Wherever a method is named below, the value is a machine-learned estimate of what it would give, not a calculation or measurement. Some random noise has been added.

ML-predicted r2SCAN | the interface between Ta(110) and MgO(110) (rock salt structure) containing Si at 12.6 atoms per nm² (remark: not checked against measurements) | interfacial work of separation (both surfaces relaxed, impurity retained by the one that binds it more strongly) | about 1.42 J/m2
According to ML-predicted r2SCAN, the interface segregation energy for an interstitial Ti atom at the interface of Co (hcp) on Ge(110) (remark: an idealized interface) equals -3.51 eV.
Question: For substitutional Bi on the O site and substitutional As on the Ti site side by side in tetragonal SrTiO3, what is the neutral-pair binding energy (positive when the pair is more stable than its separate neutral parts) in ML-predicted HSE06? Answer: 2.6 eV.
Modelling an interstitial Ni atom attached to the PV cluster in Si with ML-predicted HSE06, one finds that the incremental binding energy (separate cluster and interstitial minus the combined complex, all neutral) is about 4.1 eV.
The ML-predicted HSE06 pairwise binding energy for a single Re atom replacing N adjacent to a single Cu interstitial in Si2N2O (Cmc21) (remark: all defects neutral) is about 3.87 eV.
Q: What is the ML-predicted r2SCAN+rVV10 interfacial work of separation for the CoAl(110)/Co-ended FeSi-type CoSi(111) junction incorporating 9.8 atoms/nm² of Al (remark: this method has passed no lab check, and failed one on pairs that react)? A: 3.3 J/m².
[ML-predicted HSE06] The binding energy (separated minus paired, all defects neutral) for the first-neighbour pair formed by a single Au interstitial and the Sr-on-Ge substitution in Ge (Fd-3m) is 2.1 eV.
Next is the nearest-neighbour configuration of the Nb interstitial and the H-on-O substitution in bixbyite Y2O3, where ML-predicted HSE06 puts the neutral-state binding energy at 1.33 eV.
In the case of the In_Si substitutional defect at the boundary between SiGe(001) and a film of VGe2 (remark: an idealized interface), the best-site segregation energy from ML-predicted r2SCAN is -1.16 eV.
For an interstitial S atom in the first coordination shell of the Li_Si substitutional defect in SiGe (remark: all defects neutral), the ML-predicted HSE06 binding energy is 2.4 eV.
This section concerns Be(0001) bonded to Nb-ended aluminium diboride-type NbB2(0001) with 1.4e15 atoms/cm² of B in between (remark: not checked against measurements), whose separation energy per unit area (after relaxation, impurity kept on the side that minimizes the energy) in ML-predicted r2SCAN is 3.50 J/m².
Based on ML-predicted r2SCAN+rVV10, the relaxed adhesion energy (work per area to split the interface, minimized over which surface keeps the impurity) for the Pt(111)-on-La-ended X1 oxyorthosilicate-type La2SiO5(010) interface carrying 4.8 atoms/nm² of Cl (remark: this method failed a lab check: a work of adhesion's change between two substrates) is estimated at 0.86 J/m2.
We consider the Cd(0001)/B-ended ZrB2(0001) (aluminium diboride structure) interface with an amount of B equivalent to 1/4 ML (remark: this method has passed no lab check, and failed one on pairs that react), for which the ML-predicted r2SCAN+rVV10 impurity-modified work of separation is 1.3 J/m2.
